Estimates, from a fitted model

For each compound: ML-estimated a lattice parameter [Å]; ML-estimated shear modulus [gigapascals]; ML-estimated indentation hardness [GPa]
Nb0.77Ta0.23Se2 [No. 194] is 3.452, 26.7, 3.3
W0.63Ta0.37Se2 [R3m] is 3.306, 31.2, 3.4
PrCoSi [No. 129] is 4.043, 41.7, 6.2
YbGe2Rh2 [No. 139] is 4.108, 53, 5.8
EuGa3(GdS3)4 [No. 155] is 10.97, 28.4, 3.3
Yb3Co29Si4B10 [P4/nmm] is 11.07, 94, 12
GdN2 [Fd-3m] is 5.414, 82, 10
MgScGePd [No. 216] is 7.08, 42.9, 4.7
PrIr2Co2 [No. 139] is 4.255, 53, 4.9
NiAuMnGe [No. 225] is 6.299, 25.8, 2.4
Ba3Dy2H2O5 [No. 139] is 4.264, 42.9, 4.6
HgSe0.06S0.94 [No. 216] is 6.70, 15.5, 0.55
NaGaS2 [No. 164] is 5.486, 15.9, 1.6
FeC2Mo [P63/mmc] is 3.089, 160, 16
Ba3Ta0.94Nb0.06Ga3Si2O14 [No. 150] is 8.56, 47.9, 7.5
LaMgZn2 [No. 225] is 7.04, 28.0, 2.3
BaB4.2Si1.8 [Pm-3m] is 4.759, 88, 16
Cu0.93Co0.07MnSb [No. 216] is 6.51, 35.1, 3.4
antiperovskite Cu3PtN is 3.824, 64, 3.9
AgSbGeNi4 [No. 227] is 7.26, 44.6, 4.5
ZrCl0.75Br0.25O0.43 [No. 166] is 4.758, 30.0, 4.3
Sr2Ca2La2O [No. 139] is 6.021, 15.2, 1.2
Cs3Al3S4Cl4 [Fm-3m] is 9.12, 7.0, 1.2
Zr2NiOs3 [No. 227] is 6.254, 102, 13